LaAl2V2 (space group I4/mmm) | ML-r2SCAN | reflectance (450 nm): 53 %
Au₂PdSi (space group Cmcm, No. 63) | ML-r2SCAN | reflectance (450 nm): 53 %
TaRhGa₂ (space group P4/mmm, No. 123) | ML-r2SCAN | reflectance (450 nm): 49 %
Zn4Al3Sn2 (space group P-1) | ML-r2SCAN | reflectance (450 nm): 84 %
Mg₂Al₂VRh₆ (space group R3̄m, No. 166) | ML-r2SCAN | reflectance (450 nm): 58 %
Ir₇Fe (space group I4/mmm, No. 139) | ML-r2SCAN | reflectance (450 nm): 71 %
CaLa₁₆Bi₅Sb₆Se₄ (space group P3m1, No. 156) | ML-r²SCAN+rVV10 | reflectance (450 nm): 37 %
Mg₄RhNi₅ (space group C2/m, No. 12) | ML-r2SCAN | reflectance (450 nm): 53 %
Pt₇In (space group Fm3̄m, No. 225) | ML-r2SCAN | reflectance (450 nm): 61 %
La₆LuCdNi₁₀Sn₃ (space group Amm2, No. 38) | ML-r2SCAN | reflectance (450 nm): 51 %
Lu₁₀Sc₃Co₃Si₉Ge₆ (space group P3̄m1, No. 164) | ML-r2SCAN | reflectance (450 nm): 46 %
ZrClPd4 (space group Cmmm) | ML-r2SCAN | reflectance (450 nm): 49 %